{"compound": "V2NiO6", "space_group": "P-31m", "method": "ML-r2SCAN+U", "heat of formation [eV per atom]": -2.02}
{"compound": "Ga6Ge3Te3As8", "space_group": "Cm", "system": "Ga vacancy (V_Ga)", "method": "ML-HSE", "remark": "further charges may be stable", "(0/-) CTL above the VBM [eV]": 0.06}
{"compound": "La4Ca3O9", "space_group": "R3", "method": "ML-r²SCAN", "remark": "without LO-TO splitting", "highest optical phonon frequency at Γ [cm^-1]": 585}
{"compound": "ordered K0.5Rb0.5V2Ru2O8", "space_group": "R3m", "method": "ML-r²SCAN", "estimated band gap [eV]": 0.00}
{"compound": "ZnBAl3O7", "space_group": "P2_1", "method": "ML-r²SCAN", "effective mass of electrons [m₀]": 0.48}
{"compound": "LiNd5Se8", "space_group": "I-4", "method": "ML-GW (G0W0 from r2SCAN)", "remark": "4f levels left out", "estimated band gap [eV]": 2.62}
{"compound": "a-Te0.53Ti0.47O2", "method": "ML-r2SCAN+rVV10", "remark": "a learned potential made the glass", "energy of formation [eV per atom]": -2.10}
{"compound": "CaHf28Si35Pt7Rh3", "space_group": "P321", "method": "ML-r²SCAN", "room-temperature resistivity [uOhm cm]": 86}